Surrogate-model predictions

According to ML-estimated r2SCAN+rVV10, Im-3m V(110) on C2/c BiO2(11-1) (remark: this method failed a lab check: work of separation) has a work of interfacial separation of 5.7 J/m2.

According to ML-estimated r2SCAN+rVV10, an orthorhombic Cr$_{3}$C$_{2}$(001)/bcc Cs(100) stack has a work of interfacial separation of 0.8 J/m2.

At the ML-estimated r2SCAN+rVV10 level, a tetragonal Mo$_{2}$B(001)/cubic Nb$_{3}$Sn(100) stack shows a work of interfacial separation of 4.8 J/m2.

At the ML-estimated r2SCAN+rVV10 level, a L10 MnPt(110)/tetragonal Zr$_{5}$Te$_{4}$(100) stack shows a work of interfacial separation of 1.7 J/m2.

According to ML-estimated r2SCAN+rVV10, a cubic GaSb(100)/tetragonal Ca$_{4}$As$_{2}$O(001) stack has a work of interfacial separation of 0.8 J/m2.

According to ML-estimated r2SCAN+rVV10, P4/mmm CuAu(001) on Pm-3m PrB6(111) has a work of interfacial separation of 2.5 J/m2.

At the ML-estimated r2SCAN+rVV10 level, a cubic Nb$_{3}$Sn(100)/cubic Fe(110) stack shows a work of interfacial separation of 3.8 J/m2.

According to ML-estimated r2SCAN+rVV10, the B-terminated aluminium diboride-structured MgB$_{2}$(10$\bar{1}$4)–W(110) interface (remark: this method has passed no lab check, and failed one on pairs that react) has a work of separation (WoS) of 3.5 J/m2.

According to ML-estimated r2SCAN+rVV10, Fm-3m Ni(100) on P-6m2 LiPd(10-10) has a work of interfacial separation of 3.4 J/m2.

At the ML-estimated r2SCAN+rVV10 level, a marcasite-type CuSe$_{2}$(010)/tetragonal Ni$_{2}$B(110) stack shows a work of interfacial separation of 2.4 J/m2.

According to ML-estimated r2SCAN+rVV10, a half-Heusler LiZnP(110)/tetragonal PbTiO$_{3}$(210) stack has a work of interfacial separation of 1.1 J/m2.

At the ML-estimated r2SCAN+rVV10 level, an α-BiNbO$_{4}$(010)/hexagonal MoSe$_{2}$(0001) stack shows a work of interfacial separation of 0.3 J/m2.

According to ML-estimated r2SCAN+rVV10, a rhombohedral CdCl$_{2}$(0001)/β-Lu$_{2}$Si$_{2}$O$_{7}$(010) stack has a work of interfacial separation of 0.4 J/m2.

According to ML-estimated r2SCAN+rVV10, the ruthenium diboride-structured RuB$_{2}$(110)–Ni(111) interface (remark: this method has passed no lab check, and failed one on pairs that react) has a work of separation (WoS) of 4.3 J/m2.

According to ML-estimated r2SCAN+rVV10, Cmcm CrB(111) on P41212 SiO2(100) (remark: this method failed a lab check: work of separation) has a work of interfacial separation of 2.1 J/m2.

According to ML-estimated r2SCAN+rVV10, a C15 YRh$_{2}$(110)/413 MAX phase AlTi$_{4}$N$_{3}$(0001) stack has a work of interfacial separation of 4.7 J/m2.

According to ML-estimated r2SCAN+rVV10, P63mc CdSe(11-20) on I4/mmm Bi2O2Te(112) has a work of interfacial separation of 0.4 J/m2.

According to ML-estimated r2SCAN+rVV10, a tetragonal Zr$_{5}$Te$_{4}$(110)/trigonal AgScSe$_{2}$(10$\bar{1}$2) stack (remark: this method failed a lab check: work of separation) has a work of interfacial separation of 0.8 J/m2.

According to ML-estimated r2SCAN+rVV10, a hexagonal CdSe(11$\bar{2}$0)/cubic RbI(100) stack has a work of interfacial separation of 0.3 J/m2.

According to ML-estimated r2SCAN+rVV10, the rock salt-structured LiF(001)–Mg(0001) interface (remark: this method failed a lab check: a work of adhesion's change between two substrates) has a work of separation (WoS) of 0.2 J/m2.

According to ML-estimated r2SCAN+rVV10, the TaN(10$\bar{1}$0) (tungsten carbide type)–La(001) interface (remark: this method has passed no lab check, and failed one on pairs that react) has a work of separation (WoS) of 2.6 J/m2.

At the ML-estimated r2SCAN+rVV10 level, P43212 ZnP2(001) on Fm-3m SrO(100) shows a work of interfacial separation of 0.7 J/m2.

According to ML-estimated r2SCAN+rVV10, an orthorhombic CaAg(111)/2H-AgAlO$_{2}$(10$\bar{1}$0) stack (remark: this method failed a lab check: work of separation) has a work of interfacial separation of 1.7 J/m2.

According to ML-estimated r2SCAN+rVV10, Pm-3m Sc3InN(110) on Fm-3m DyH2(111) has a work of interfacial separation of 1.4 J/m2.

According to ML-estimated r2SCAN+rVV10, a cubic SiC$_{2}$N$_{4}$(100)/cubic NaBr(100) stack has a work of interfacial separation of 0.3 J/m2.

According to ML-estimated r2SCAN+rVV10, the wolframite-structured ZnWO$_{4}$(010)–Y(0001) interface (remark: this method failed a lab check: a work of adhesion's change between two substrates) has a work of separation (WoS) of 2.8 J/m2.

At the ML-estimated r2SCAN+rVV10 level, Fdd2 Ba3P4(110) on Fm-3m LaP(100) shows a work of interfacial separation of 0.7 J/m2.

According to ML-estimated r2SCAN+rVV10, a tetragonal Sn(100)/cubic Pd$_{3}$Sn(111) stack has a work of interfacial separation of 2 J/m2.

At the ML-estimated r2SCAN+rVV10 level, a bcc Nb(111)/hcp Lu(0001) stack shows a work of interfacial separation of 3.3 J/m2.

According to ML-estimated r2SCAN+rVV10, an orthorhombic Ag$_{3}$PS$_{4}$(100)/orthorhombic CaBr$_{2}$(100) stack has a work of interfacial separation of 0.5 J/m2.

According to ML-estimated r2SCAN+rVV10, Sr(111) on Sn-ended Ti2SnC(0001) (211 MAX structure) (remark: this method has passed no lab check, and failed one on pairs that react) has a work of separation (WoS) of 2 J/m2.

According to ML-estimated r2SCAN+rVV10, Fm-3m Cu(110) on Im-3m Li(110) has a work of interfacial separation of 2.2 J/m2.